ML-r2SCAN with HSE06 band edges gives a fluorine-site vacancy in SnAlCaO$_{4}$F (No. 15) (remark: further charges may be stable) a transition level above valence band (0/-1) of 4.39 eV. ML-r2SCAN gives Al$_{2}$Au$_{4}$ScY (No. 166) a shear modulus of 29.0 GPa.